Estimated by a model fitted to DFT

crystal  symmetry  case  method  remark  result
wurtzite BeO  -  1NN complex of B occupying one Be site with Ga on the O sublattice  ML-HSE06  -  binding energy (positive if they attract) (between neutral defects) 6.63 eV
diamond  -  nearest-neighbor pair of Sn replacing a C atom and a Sb atom occupying a C site  ML-estimated HSE06  -  complex binding energy for total charge +2 -3.04 eV
4H-SiC  P63mc  nearest-neighbour configuration of an extra N atom between lattice sites and a single Cr interstitial  surrogate HSE06  -  neutral-state association energy 2.63 eV
beta-Ga2O3  C2/m  Mo on Ga's site next to Ti on Ga's site  ML-HSE06  -  binding energy for Mo_Ga(0) + Ti_Ga(+1) → Mo_Ga–Ti_Ga(+1) 0.06 eV
HfZrO4  Pc  sodium on the hafnium site next to scandium substituting for hafnium, an ordered alloy  ML-HSE06  shallow levels aren't counted  transition level below conduction band (0/-1) 4.55 eV
zinc-blende CdTe  F-43m  Sn_Cd-Be_i complex  estimated HSE06  -  binding energy of the +2 complex 0.48 eV
monoclinic ZrO2  P21/c  Nb occupying one Zr site paired with Te on the O sublattice at nearest-neighbour distance  estimated HSE06  -  binding energy of the complex formed via Nb_Zr(+1) + Te_O(+2) → Nb_Zr–Te_O(+3) 0.03 eV
molybdenite (MoS2)  P63/mmc  rhenium at a molybdenum site paired with a chromium atom at an interstitial site  ML-predicted HSE06  -  reaction energy gain for Re_Mo(+1) + Cr_i(+2) → Re_Mo–Cr_i(+3) -0.85 eV
HfSiO4  I41/amd  P in place of one Hf atom next to interstitial Be  ML-HSE06  -  binding energy associated with P_Hf(+1) + Be_i(+2) → P_Hf–Be_i(+3) 0.39 eV
InGaZnO4  P2/m  Ga_Zn-Nb_Zn pair, an ordered alloy  estimated HSE06  -  neutral complex dissociation energy -0.29 eV
ZB GaAs  -  nearest-neighbour pair of a single Sn atom replacing Ga and substitutional F on the As site  ML-estimated HSE06  shallow levels aren't counted  position of the +3/+1 level above the VBM 0.05 eV
cassiterite (SnO2)  -  complex of Re in place of one Sn atom and a Ni interstitial  ML-estimated HSE06  shallow levels aren't counted  energy of the +1/0 transition above the valence band top 2.76 eV
diamond cubic Si  -  C on Si's site next to interstitial Co  ML-HSE06  -  binding energy of the +1 complex -0.11 eV
ZrSiO4  I41/amd  first-neighbour pair formed by the Te-on-O substitution and a single N atom replacing O  ML-HSE06  -  binding energy for N_O(+2) + Te_O(+2) → N_O–Te_O(+4) 1.29 eV
alpha-quartz GeO2  P3121  complex of Ga at a site normally held by Ge and one Mg atom in place of a host Ge atom at nearest-neighbour separation  ML-HSE06  -  binding energy for Ga_Ge(-1) + Mg_Ge(-1) → Ga_Ge–Mg_Ge(-2) -0.17 eV
bixbyite In2O3  -  nearest-neighbor pair of an extra, interstitial F atom and Ta in place of one In atom  ML-HSE06  -  complex binding energy with E_F at mid-gap 0.99 eV
sinoite (Si2N2O)  -  nearest-neighbor pair of a P atom occupying a Si site and a Ba atom occupying a Si site  estimated HSE06  -  binding energy with pair and constituents neutral 4.85 eV
zinc-blende InP  -  complex of the P-on-In substitution and F occupying one P site at nearest-neighbour separation  ML-estimated HSE06  -  binding energy (positive if they attract) (F_P(+1) + P_In(+1) → F_P–P_In(+2)) 1.7 eV
zinc-blende BAs  -  interstitially diffusing Ti [+3]  ML-HSE06  -  rate-limiting migration barrier 2.66 eV
germanium  -  S_Ge-Li_i complex  ML-predicted HSE06  -  binding energy associated with S_Ge(0) + Li_i(+1) → S_Ge–Li_i(+1) 0.61 eV
θ-Al2O3  -  N substituting for O paired with Si at an O site  ML-HSE06  shallow levels aren't counted  +3/+1 level below the conduction band minimum 4.03 eV
zinc-blende GaSb  F-43m  1NN complex of the Ni interstitial with one Y atom in place of a host Ga atom  ML-predicted HSE06  -  binding energy (positive if they attract) (Y_Ga(0) + Ni_i(0) → Y_Ga–Ni_i(0)) 0.11 eV
monoclinic HfO2  -  interstitial Li next to substitutional W on the Hf site  surrogate HSE06  -  binding energy of the complex formed via W_Hf(-3) + Li_i(0) → W_Hf–Li_i(-3) 1.21 eV
zinc-blende SiGe  -  first-neighbour pair formed by one Sb atom in place of a host Si atom and Cu at an interstitial site, an ordered alloy  ML-predicted HSE06  shallow levels aren't counted  location of ε(+2/0) above the valence band edge 0.62 eV